ML estimates for known or invented materials (not simulated directly):

ML-HSE06 with spin–orbit coupling gives the InAs/GaAsSb (Sb content 68.75%) heterojunction, strained to GaSb (001) (remark: this method failed a lab check) a CBO (GaAs0.3125Sb0.6875 − InAs) of 0.53 eV.

ML-HSE06 with spin–orbit coupling predicts that the Hg0.25Mg0.75S0.75Te0.25/Zn0.8125Cd0.1875Se0.5625Te0.4375 heterojunction, strained to Zn0.75Cd0.25Se (001) (remark: this method failed a lab check) has a CBO (Zn0.8125Cd0.1875Se0.5625Te0.4375 − Hg0.25Mg0.75S0.75Te0.25) of 0.43 eV.

ML-HSE06 with spin–orbit coupling gives the In0.25Al0.75As0.75Sb0.25/In0.3125Al0.25Ga0.4375As0.75Sb0.25 heterojunction, strained to AlP0.75Sb0.25 (001) (remark: this method failed a lab check) a CBO (In0.3125Al0.25Ga0.4375As0.75Sb0.25 − In0.25Al0.75As0.75Sb0.25) of -0.08 eV.

ML-HSE06 with spin–orbit coupling predicts that the In0.6875Al0.3125As0.9375Sb0.0625/CdMgS (Cd content 43.75%) heterojunction, strained to InAs (001) (remark: this method failed a lab check) has a CBO (Cd0.4375Mg0.5625S − In0.6875Al0.3125As0.9375Sb0.0625) of 0.47 eV.